Surrogate-model predictions

With estimated r²SCAN+rVV10, we obtain for Ibam Ba2ZnAs2(010) on P212121 Ag2SiO3(001) a work of separation per unit area of 1.86 J/m2.

With estimated r²SCAN+rVV10, we obtain for rutile IrO2(100) deposited on tetragonal LaOF(001) (remark: this method failed a lab check: work of separation) a work of separation per unit area of 2.08 J/m2.

Calculations on ferroelectric orthorhombic HfO2(100) deposited on α-CdP2(010) with estimated r²SCAN+rVV10 yield a work of separation per unit area of 0.68 J/m2.

With estimated r²SCAN+rVV10, we obtain for cubic TiC(100) deposited on cubic ScAuSn(100) (remark: this method failed a lab check: work of separation) a work of separation per unit area of 1.43 J/m2.

With estimated r²SCAN+rVV10, we obtain for Ce(111)/WSi2(001) (molybdenum disilicide type) (remark: this method has passed no lab check, and failed one on pairs that react) an interface separation energy of 3.35 J/m2.

With estimated r²SCAN+rVV10, we obtain for hexagonal Be(10-11) deposited on tetragonal Nb3Si2(100) a work of separation per unit area of 3.51 J/m2.

With estimated r²SCAN+rVV10, we obtain for orthorhombic Sb2S3(101) deposited on cubic PbTiO3(110) a work of separation per unit area of 0.62 J/m2.

Calculations on cubic NbN(100) deposited on orthorhombic BaAg2(121) with estimated r²SCAN+rVV10 yield a work of separation per unit area of 1.18 J/m2.

With estimated r²SCAN+rVV10, we obtain for rhombohedral LiCoO2(10-14) deposited on orthorhombic ZnSb(100) a work of separation per unit area of 0.61 J/m2.

Calculations on Fd-3m PrPt2(100) on Pnma Sr2Si(001) with estimated r²SCAN+rVV10 (remark: this method failed a lab check: work of separation) yield a work of separation per unit area of 1.96 J/m2.

With estimated r²SCAN+rVV10, we obtain for Pm-3n Mo3Ga(100) on Fm-3m Ca(111) a work of separation per unit area of 2.55 J/m2.

With estimated r²SCAN+rVV10, we obtain for cubic BaMoO3(100) deposited on rhombohedral La4Ti3O12(0001) (remark: this method failed a lab check: work of separation) a work of separation per unit area of 1.61 J/m2.

With estimated r²SCAN+rVV10, we obtain for MAX-phase Ti2GaN(0001) deposited on trigonal Ag2BaS2(0001) (remark: this method failed a lab check: work of separation) a work of separation per unit area of 2.29 J/m2.

With estimated r²SCAN+rVV10, we obtain for Y(0001) on ZrO2(210) (polar orthorhombic hafnia structure) (remark: this method failed a lab check: a work of adhesion's change between two substrates) an interface separation energy of 2.29 J/m2.

Calculations on orthorhombic Ir2Si(100) deposited on tetragonal MnIr(112) with estimated r²SCAN+rVV10 yield a work of separation per unit area of 4.67 J/m2.

Calculations on RuAl(110)/WB(110) (α-MoB type) with estimated r²SCAN+rVV10 (remark: this method has passed no lab check, and failed one on pairs that react) yield an interface separation energy of 4.05 J/m2.

With estimated r²SCAN+rVV10, we obtain for P-6m2 InSe(0001) on P63/mmc MoTe2(0001) a work of separation per unit area of 0.24 J/m2.

Calculations on pyrite-type PtAs2(110) deposited on rhombohedral ScBO3(10-11) with estimated r²SCAN+rVV10 yield a work of separation per unit area of 0.42 J/m2.

Calculations on tetragonal Mo3B2(100) deposited on tetragonal YSi2(001) with estimated r²SCAN+rVV10 yield a work of separation per unit area of 3.92 J/m2.

Calculations on fluorite-type NiSi2(110) deposited on tetragonal BaHfN2(001) with estimated r²SCAN+rVV10 (remark: this method failed a lab check: work of separation) yield a work of separation per unit area of 0.9 J/m2.

Calculations on orthorhombic Rh2S3(100) deposited on hexagonal SrAgP(10-10) with estimated r²SCAN+rVV10 yield a work of separation per unit area of 1.16 J/m2.

Calculations on tetragonal CuAu(001) deposited on orthorhombic ScSi(001) with estimated r²SCAN+rVV10 yield a work of separation per unit area of 3.06 J/m2.

Calculations on Pnnm RuSb2(110) on F-43m BP(110) with estimated r²SCAN+rVV10 yield a work of separation per unit area of 1.88 J/m2.

Calculations on orthorhombic PtGe(001) deposited on tetragonal ZnSnP2(100) with estimated r²SCAN+rVV10 (remark: this method failed a lab check: work of separation) yield a work of separation per unit area of 1.42 J/m2.

Calculations on cubic Li2Te(111) deposited on tetragonal Cu2CdSnS4(001) with estimated r²SCAN+rVV10 yield a work of separation per unit area of 0.45 J/m2.

Calculations on cubic CoGa(111) deposited on rhombohedral RbHoS2(0001) with estimated r²SCAN+rVV10 (remark: this method failed a lab check: work of separation) yield a work of separation per unit area of 0.42 J/m2.

With estimated r²SCAN+rVV10, we obtain for P6/mmm MgB2(10-11) on Pm-3m NdCd(110) a work of separation per unit area of 2.12 J/m2.

Calculations on L21 Co2FeGa(111) deposited on monoclinic TaSe3(10-1) with estimated r²SCAN+rVV10 yield a work of separation per unit area of 1.63 J/m2.

Calculations on Rh(111)/TiSi2(111) (C54 structure) with estimated r²SCAN+rVV10 (remark: this method has passed no lab check, and failed one on pairs that react) yield an interface separation energy of 4.55 J/m2.

Calculations on rutile IrO2(100) deposited on rock-salt ThP(100) with estimated r²SCAN+rVV10 yield a work of separation per unit area of 3.25 J/m2.

Calculations on P4/nmm BaHI(001) on Pm-3m BaZrO3(100) with estimated r²SCAN+rVV10 yield a work of separation per unit area of 0.26 J/m2.

With estimated r²SCAN+rVV10, we obtain for trigonal MgCl2(0001) deposited on orthorhombic Al2TiO5(010) a work of separation per unit area of 0.25 J/m2.